Estimates from a network trained on simulations for materials that may not exist.

ML-r2SCAN predicts that a neutral O vacancy in YNb7O19 [P-6c2] (O-rich) has an E_f of 3.99 eV.
ML-r²SCAN+rVV10 predicts that Al6 Cs3 Cu2 [Immm, No. 71] has an estimated VBM–CBM gap of 0.00 eV.
ML-HSE06 gives In5SbTe4 [Immm] an estimated VBM–CBM gap of 0.00 eV.
ML-r²SCAN+rVV10 predicts that S4 Te3 Y4 [C2/m, No. 12] (remark: without LO-TO splitting) has a highest-frequency Γ mode without LO–TO splitting of 321 1/cm.
ML-r²SCAN with HSE06 band edges gives N at the Se position in Hg1 Rh2 Se4 [Fd-3m, No. 227] (in the growth that favours it most) (remark: further charges may be stable) a formation energy ΔE_f with the Fermi level at the center of the bandgap of 3.82 eV.
ML-r2SCAN predicts that Fe1 Ga2 O6 Y1 [C2/c, No. 15] has a conduction-band effective mass of 26.0 m0.
ML-r²SCAN+rVV10 with HSE06 band edges gives the Pd(110)/arsenene monolayer contact (remark: this method failed a lab check) a Schottky barrier to the conduction band of 0.98 eV.
ML-RPBE gives Fe3 Mn1 Si8(104) surface [P4/mmm, No. 123] a RPBE adsorption energy of Cl of -0.96 eV.
an ML model of the study of adsorption in HSE06 (starting from r²SCAN's structures) gives Hf2 Mo3 N6(10-10) surface [P63/mcm, No. 193] a HSE06 ΔE_ads(H) of -1.20 eV.
ML-r2SCAN gives Ca1 Cu4 Sn4 Sr3 [P-6m2, No. 187] an enthalpy of formation of -0.44 eV per atom.
ML-r2SCAN gives AcBiCF2 [P3m1] a m_h* of 1.73 m0.
ML-r2SCAN predicts that B1 Pd4 Sr1 [P6/mmm, No. 191] has a plasma frequency of 3.90 eV.
ML-HSE06 gives Ba2 Cl18 Sn1 Zr3 [C2/c, No. 15] an estimated VBM–CBM gap of 3.80 eV.
an ML model of a dielectric-dependent hybrid with spin–orbit coupling gives the SrTiO3/Ba0.5Ca0.5TiO3 interface on GdScO3(001) (remark: this method failed a lab check) an E_v(first layer) - E_v(second layer) of 0.09 eV.
ML-r²SCAN+U, with HSE06's ε∞ gives TlTiF4 [C2/c] a static ε_r of 14.8.
ML-r²SCAN+U+rVV10 gives Ca2 Cr1 O6 Ta1 [I4/m, No. 87] a m_h* of 4.1 m0.
ML-r²SCAN+U gives Mn4 O10 Pb1 Se1 [P1, No. 1] a conduction-band effective mass of 3.7 m0.
ML-r2SCAN gives Gd1 O6 Ru1 Sb1 [P312, No. 149] a m_h* of 3.6 m0.
ML-r2SCAN gives Th3N4 (thorium(IV) nitride) [I-43d, No. 220] (at 300 K) an isotope-pure lattice thermal conductivity (LTC) of 5.1 W m⁻¹ K⁻¹.
ML-r²SCAN and r²SCAN+rVV10 predicts that As1 H1 O3 Sc1 Tl1 [C2, No. 5] has a static ε_r of 13.9.
ML-r2SCAN predicts that Ag7 Bi7 Fe5 Pd14 V3 [P-3m1, No. 164] (remark: without LO-TO splitting) has a highest-frequency Γ mode without LO–TO splitting of 230 1/cm.
ML-r²SCAN with HSE06 band edges predicts that F at the Se position in Hf2 O5 Se2 Y2 [I4/mmm, No. 139] (in the growth that favours it most) (remark: further charges may be stable) has a formation energy ΔE_f with the Fermi level at the center of the bandgap of 0.47 eV.
ML-r2SCAN predicts that Ge1 Mg3 Se11 Th3 [Pm, No. 6] has a static ε_r of 19.8.
ML-r²SCAN+rVV10 gives Al2 Ga4 Rb9 Sb9 Te9 [I-43m, No. 217] a m_h* of 1.46 m0.